In place of calculations or measurements, all entries below give a machine-learned model's estimate of what the named method would yield. Some random noise has been added.

The incremental binding energy (separate cluster and interstitial minus the combined complex, all neutral) obtained with surrogate HSE06 for the complex formed when interstitial Pt joins a vacant site bordered by two Ga in substitutional positions in diamond-cubic Ge (Fd-3m) is 3.60 eV.
The surrogate HSE06 prediction for the Eb for neutral pair from neutral constituents (positive if bound) of the Na_Si-Feᵢ complex in zinc-blende Si₀.₅Ge₀.₅ (F4̄3m, no. 216, ordered alloy structure) is about 2.0 eV.
For a defect pair of a silicon-site vacancy and cobalt at an interstitial site in zincblende SiGe (an ordered alloy), we find the surrogate HSE06 binding energy for neutral defects (positive if bound) to be 3.2 eV.
As for Cr on Si's site next to interstitial O in diamond cubic Si (Fd-3m), the complex binding energy (positive = bound) for neutral pair from neutral constituents with surrogate HSE06 comes out at 0.9 eV.
For a cluster of two Be and one P substituted next to a vacancy in diamond-cubic Ge (Fd-3m), the total association energy (energy released when the vacancy and all dopants come together, all species neutral) at the surrogate HSE06 level of theory is 2.7 eV.
When a cluster of three Ge and one B substituted next to a vacancy in diamond cubic Si (Fd-3m) is treated with surrogate HSE06, the total association energy (energy released when the vacancy and all dopants come together, all species neutral) is about 2.0 eV.
If surrogate HSE06 is used for an interstitial Au atom held at the Ge2V cluster in Si, the resulting trapping energy (energy released when the neutral cluster binds one more neutral interstitial) is 5.5 eV.
For reference, the surrogate HSE06 association energy (neutral defects, positive if bound) for the tungsten-lithium pair (W$_{Si}$–Li$_{i}$) in zinc blende SiGe (an ordered alloy) is 1.3 eV.
The binding energy (positive if they attract) (between neutral defects) obtained with surrogate HSE06 for the Au_{i}–Sn_{Ge} center in diamond-cubic Ge is about 0.43 eV.
